Compound; Symmetry; Functional; Remark; top zone-centre optical mode [cm⁻¹]
NpZr₄N₇; C2/m; ML-HSE06 hybrid DFT; without LO-TO splitting; 762
Ho2ZnS4; Fd-3m; ML-r2SCAN+rVV10; without LO-TO splitting; 342
AgSrAs; P6̄m2; ML-r2SCAN+rVV10; without LO-TO splitting; 175
GaEuO₃; Pnma; ML-r2SCANh; without LO-TO splitting; 680